Crystal	Space group	System	Method	Remark	Result
As2Se3	P21/m	neutral Se vacancy, Se-rich	ML-r2SCAN+rVV10	-	formation energy 1.09 eV
β-In0.25Ga1.75O3/β-Al1.25In0.25Ga0.5O3 on β-Ga2O3(010)	-	-	an ML model of a dielectric-dependent hybrid + spin-orbit coupling	this method failed a lab check	hole barrier from the first layer into the second 0.10 eV
BaI2·2H2O	C2/c	-	ML-r²SCAN	-	static dielectric constant 8.9
SrSc5O7F3	Cmc2_1	-	ML-HSE06	-	electronic permittivity 3.34
monolayer ZrS3 on Ag(100)	-	-	ML-r2SCAN+rVV10	-	unrelaxed work of separation 0.77 J/m²
BeAl2SnN4	I-42m	(102) surface	ML-r²SCAN	-	ionization potential 5.29 eV
Mg4Zn8Cd3Se6S9	C2/c	-	ML-r2SCANh	-	formation energy -1.10 eV/atom
BaPmRhSb	F-43m	-	ML-r2SCAN+rVV10	without LO-TO splitting	highest zone-center phonon 134 cm-1
LaZn5(10-10) [P6/mmm]/CaI2(0001) [P-3m1] Schottky contact	-	-	ML-r2SCAN+rVV10 with HSE06 band edges	this method failed a lab check	electron barrier 0.84 eV
a-Zr62Si27N11	-	-	ML-r²SCAN	a learned potential made the glass	formation energy -0.78 eV/atom
MgMo3(BCl3)4	F23	-	ML-HSE06	-	estimated band gap 3.58 eV
amorphous Se41Sc35La15Ta9 oxide	-	-	an ML model of a learned potential	-	density 4.60 g/cm³
(103)-oriented LaIrSiN surface	P4/nmm	-	ML-GGA-PBEsol	-	work function 3.45 eV
(100)-oriented Cs6Ti2O7 surface	P2_1/c	from the bulk band edges	ML-HSE06	-	ionization potential 3.88 eV
Cr3Mo	I-42d	(110) surface	ML-r2SCAN+rVV10	-	surface energy 3.13 J/m2
SrGd5O7Br3	Cmc2_1	-	ML-HSE06	-	electronic permittivity 3.66
LaBeAs2	P4/nmm	(112) surface	ML-r²SCAN	-	surface energy 0.68 J/m2
P-3m1 Sb2Te(0001) on P-3m1 CaI2(0001)	-	-	ML-r2SCAN+rVV10	this method failed a lab check	work of separation 0.19 J/m²
SnGe4Si3	Amm2	-	ML-r2SCAN+rVV10	-	shear modulus 56 GPa
Cu3NbSe2S2	Cmm2	substitutional Tb impurity at the Cu site	ML-HSE06	further charges may be stable; 4f levels left out	transition level above valence band (+1/0) 1.66 eV
K2TiSb2S6	C2/m	-	ML-r2SCAN+rVV10	-	electron effective mass 3.9 m_e
a-Mg0.73Te0.27O0.924N0.231	-	-	ML-r2SCAN+rVV10	a learned potential made the glass	density 4.11 g/cm³
Cu2MgSnSe4	P-42m	-	ML-GW (G0W0@HSE06)	-	estimated band gap 0.64 eV
KLaW2O8	C2/m	-	ML-r2SCAN+rVV10, averaged at 300 K	-	mean hole mass 4.1 mₑ